formula & symmetry & system & method & remark & result \\
\hline
In2IrO6 & P21/c & - & ML-DFT (r2SCAN) & without LO-TO splitting & highest zone-center phonon 738 cm-1 \\
LiZn6Sn8As6P9 & P21/m & calculated at 300 K & ML-r2SCAN+rVV10 & - & isotopically pure lattice thermal conductivity 7.1 W/(m K) \\
Sc10Tl3Bi3 & P-62m & - & ML-DFT (r2SCAN) & - & shear modulus 47.6 GPa \\
C7H12Cl2O & P-1 & - & ML-r2SCAN+rVV10 & - & formation energy -0.26 eV/atom \\
Si0.634N0.366:H glass (29 at.% H, density 2.284 g/cm³) & - & - & ML-r2SCAN+rVV10 & a learned potential made the glass & formation energy -0.40 eV/atom \\
Zr8Cu3Ni8Pd & Cccm & - & ML-DFT (r2SCAN) & - & shear modulus 52 GPa \\
Sc4Al2Zn4Ag4Pt5 & C222 & - & ML-DFT (r2SCAN) & - & plasma frequency 3.97 eV \\
SrYSn6 & P4/mmm & - & ML-DFT-PBEsol & - & estimated band gap 0.00 eV \\
ordered K0.5Na0.5SnCl3 & R3 & - & ML-r2SCAN+rVV10 & - & formation energy -1.59 eV/atom \\
BaIn2O4 & I422 & - & ML-r2SCAN+rVV10 & - & electron effective mass 0.34 m_e \\
double perovskite Nd2MgIrO6 & - & neodymium self-interstitial (Nd_{i}) & ML-r2SCAN with HSE06 band edges & further charges may be stable; 4f levels left out & transition level above valence band (+1/0) 1.48 eV \\
RbBiO2 & R-3m & - & ML-DFT (r2SCAN) & without LO-TO splitting & highest zone-center phonon 451 cm-1 \\
Cu2AsTe & P-6m2 & - & ML-r2SCAN, quasi-harmonic to first order & - & mean linear thermal expansion at 300 K by r2SCAN 18.2 10⁻⁶/K \\
Co host with Ca solute at T = 550 K & - & - & ML-DFT (r2SCAN) & - & free energy of segregation to grain boundaries -1.50 eV \\
Zn29.1Al10.3Te5.4O55.3 glass & - & - & ML-r2SCAN+rVV10 & a learned potential made the glass & formation energy -1.99 eV/atom \\
TaRu on BeTe(110) & - & - & ML-DFT (r2SCAN) & - & interface energy 0.75 J/m² \\